Estimates for ideal, clean interfaces

V(110) on a β-silicon nitride-structured Si3N4(10−10) substrate by surrogate r2SCAN+rVV10 (remark: this method failed its lab check) → work of separation 3.71 J/m²
SrSn(010)/PbI2(0001) [4H polytype] junction by surrogate r2SCAN+rVV10 (remark: this method failed a lab check: work of separation) → work of separation 0.37 J/m²
PtIn2(111)/V5Si3(101) junction by surrogate r2SCAN+rVV10 → work of separation 2.46 J/m²
Ac(111)/CoGe(110) junction by surrogate r2SCAN+rVV10 → work of separation 2.81 J/m²
Sb2S3(100)/KMgF3(110) junction by surrogate r2SCAN+rVV10 → work of separation 0.39 J/m²
Cu(001) on La2SiO5(−101) (X1 oxyorthosilicate structure) by surrogate r2SCAN+rVV10 (remark: this method failed a lab check: a work of adhesion's change between two substrates) → work of separation 1.01 J/m²
MnIr(110)/Ta3AlC2(0001) junction by surrogate r2SCAN+rVV10 → work of separation 5.26 J/m²
K2PtS2(001)/cubic GeTe(111) junction by surrogate r2SCAN+rVV10 → work of separation 0.33 J/m²